Mg2BiO4 (space group Fd-3m), (111) surface; ML-DFT (r2SCAN); surface energy σ 1.0 J m⁻²